Formula  Symmetry  Method  Bulk modulus [GPa]
MgBa2NiO4  No. 8  ML-DFT-r2SCAN  84
BaRu2AuSn  I4mm  ML-DFT-r2SCAN  79